Surrogate-model predictions for possibly hypothetical materials (not calculations):

crystal & space group & case & theory & remark & result \\
\hline
amorphous Al$_{0.48}$Hf$_{0.42}$Ta$_{0.1}$O$_{1.81}$ & - & - & ML-r²SCAN & a learned potential made the glass & total dielectric constant (electronic + ionic) 14.2 \\
BeCd$_3$S$_4$ & P-43m, cubic & - & ML-r2SCAN+rVV10 & without LO-TO splitting & top zone-centre optical mode 459 cm-1 \\
Ge(110)–PtGe$_2$ interface & - & - & ML-r2SCAN with HSE06 band edges & this method failed a lab check & E$_c$ − E$_F$ at the interface 0.73 eV \\
K$_3$TlS$_2$O$_8$ & P-3m1, trigonal & absolute temperature 300 K & ML-r²SCAN & - & lattice thermal conductivity κ$_l$ in the absence of isotopic disorder 0.61 W m-1 K-1 \\
PtRu$_5$Zr$_6$ & Immm, orthorhombic & - & ML-r²SCAN & - & predicted energy gap 0.00 eV \\
amorphous As$_{0.24}$Te$_{0.48}$Se$_{0.28}$ & - & - & ML-r²SCAN & a learned potential made the glass & total dielectric constant (electronic + ionic) 22.4 \\
Sc2MnBi2 & R3m & - & ML-HSE06+D3 & - & ΔH$_f$ -0.53 eV/atom \\
LaLiFr$_2$I$_6$ & Fm-3m, cubic & (331) slab, from the bulk band edges & ML-HSE06 & - & ionization energy 6.56 eV \\
amorphous Sr$_{0.41}$Ta$_{0.39}$Y$_{0.13}$Al$_{0.07}$O$_{1.69}$ & - & - & ML-r2SCAN with HSE06's shift & a learned potential made the glass; this method failed a lab check & predicted optical band gap E$_g$ from the Tauc plot 5.22 eV \\
Ba2InSbN4 & R-3 & at 300 K & ML-r²SCAN & - & lattice thermal conductivity κ$_l$ in the absence of isotopic disorder 2.15 W m-1 K-1 \\
CaAg(001) (Cmcm) contact to PtO$_2$(110) (Pnnm) & - & - & ML-r2SCAN+rVV10 with HSE06 band edges & this method failed a lab check & E$_c$ − E$_F$ at the interface 0.95 eV \\
amorphous SiO$_2$/HfO$_2$ with a mixed-oxide dipole layer (75% P, 25% In) & - & - & ML-r²SCAN & a learned potential made the glass; this method failed a lab check; the HfO2 is largely crystalline & threshold voltage shift -0.386 V \\
MnP$_2$H$_9$C$_2$Cl$_3$ & Cmcm, orthorhombic & - & ML-r2SCAN+rVV10 & - & CBM effective mass 3.8 m_0 \\
CuBaSi$_2$ & P-3, trigonal & - & ML-r²SCAN & - & intrinsic resistivity at 300 K 44.9 μΩ-cm \\
N16H22La2O14As4 & P-1 & - & ML-r2SCAN+rVV10 & - & CBM effective mass 0.80 m_0 \\
Pd$_9$Mn$_2$Te & P4/mmm, tetragonal & - & ML-r²SCAN & - & predicted energy gap 0.00 eV \\